Machine-learning estimates, not calculations

When an α-V3S(110)/cubic Li3Sb(110) junction is calculated with ML-predicted r2SCAN+rVV10 (remark: this method failed a lab check: work of separation), the work of separation is 1.32 J m-2.

When a B2 TiTc(100)/β-Mo2N(101) junction is calculated with ML-predicted r2SCAN+rVV10, the work of separation is 5.9 J m-2.

We ran ML-predicted r2SCAN+rVV10 on a 4H SiC(10-10)/monoclinic BiO2(111) junction and found that its work of separation is 4.44 J m-2.

We ran ML-predicted r2SCAN+rVV10 on a hexagonal LaZn5(10-10)/TaN(10-10) (P-6m2) junction and found that its work of separation is 2.21 J m-2.

We ran ML-predicted r2SCAN+rVV10 on Tl(0001) on LiCl(001) (rock salt structure) (remark: this method failed a lab check: a work of adhesion's change between two substrates) and found that its work of separation is 0.31 J m-2.

We ran ML-predicted r2SCAN+rVV10 on a cubic NiAl(110)/hexagonal AuSn(10-10) junction and found that its work of separation is 1.85 J m-2.

When a cubic V3Ge(110)/tetragonal Nb4O5(100) junction is calculated with ML-predicted r2SCAN+rVV10, the work of separation is 4.44 J m-2.

When P6/mmm CoSn(0001) on Pbcn Mo2C(010) is calculated with ML-predicted r2SCAN+rVV10, the work of separation is 4.56 J m-2.